Surrogate-model predictions

At the surrogate HSE06 level, the Na_Hf-Cu_i complex in monoclinic HfO2 in P21/c shows an energy lowering upon pairing, Na_Hf(-3) + Cu_i(-1) → Na_Hf–Cu_i(-4) of 0.05 eV.
At the surrogate HSE06 level, the C-on-Al substitution and the Sn_Al substitutional defect on neighbouring sites in alpha-Al2O3 in R-3c shows a binding energy of the complex formed via C_Al(-1) + Sn_Al(-1) → C_Al–Sn_Al(-2) of 2.34 eV.
According to ML-HSE06, the V_S defect and the Si_W substitutional defect side by side in bulk 2H-WS2 has a pair binding energy (Si_W(-1) + v_S(0) → Si_W–v_S(-1)) of 0.53 eV.
According to surrogate HSE06, the nearest-neighbour configuration of the Se-on-Si substitution and a single F interstitial in zinc-blende SiGe (an ordered alloy) has a neutral binding energy of 1.32 eV.
At the surrogate HSE06 level, a Zn atom occupying a Ga site paired with the Zn vacancy in crystalline InGaZnO4, with Ga and Zn ordered in rows shows a binding energy associated with Zn_Ga(0) + v_Zn(+1) → Zn_Ga–v_Zn(+1) of 0.76 eV.
At the estimated HSE06 level, the Mg-on-W substitution as a nearest neighbour of a single Cd atom replacing W in 2H-WSe2 in P63/mmc shows a fixed-charge binding energy (q = -3) of -0.01 eV.
According to ML-predicted HSE06, a complex of a F interstitial and interstitial H in zinc-blende ZnS has a binding energy of the pair in charge state -2 of -0.26 eV.
At the estimated HSE06 level, substitutional Au on the Si sublattice next to interstitial Co in silicon shows a pair binding energy (Au_Si(-1) + Co_i(+1) → Au_Si–Co_i(0)) of 1.04 eV.
At the estimated HSE06 level, Cu on B's site next to Y on B's site in cubic BN shows a binding energy for Cu_B(0) + Y_B(0) → Cu_B–Y_B(0) of 1.03 eV.
At the ML-estimated HSE06 level, the As vacancy beside Cl substituting for As in zinc-blende GaAs shows an energy gain upon Cl_As(0) + v_As(-1) → Cl_As–v_As(-1) of 0.75 eV.
At the ML-predicted HSE06 level, the Br_O-Sr_In complex in bixbyite In2O3 shows a binding energy evaluated at the conduction band's bottom of 0.54 eV.
According to estimated HSE06, Fe replacing a Mo atom next to a vacancy on the S site in 2H-MoS2 in P63/mmc has an energy lowering upon pairing, Fe_Mo(0) + v_S(-1) → Fe_Mo–v_S(-1) of 0.14 eV.